Estimates, from a fitted model

Columns: ML-estimated shear modulus μ [GPa]; ML-estimated θ_D [K]
barium dysprosium aluminum oxide BaDy2Al2O7 = 96 515
niobium titanium antimonide NbTiSb = 54 300
SrSiRh = 30.2 253
ZnSrXe3Cl10 = 5.4 138
AgGaGe2O6 (C2/c) = 47.4 412
Mg2Si0.4704Bi0.01Ge0.0196Pd0.5 (No. 225) = 34.7 381
Nb1.07Br0.02S1.98 = 34.0 300
Gd0.2Nb1.8AlC = 108 497
ytterbium zirconium chloride Yb2ZrCl10 = 9.6 174
LiK6Ge3F19 = 13.0 273
Ti3Mn5As12Pd16 (No. 189) = 32.7 214
Na0.85Li0.15 = 2.35 170
yttrium zinc cobalt oxide YZn2Co3O7 = 57 442
Si4Mn13 = 78 493
indium bromide InBr2 = 5.7 113
Al-Ga-Co-W compound Al0.72Ga0.08Co6.32W0.88 = 99 451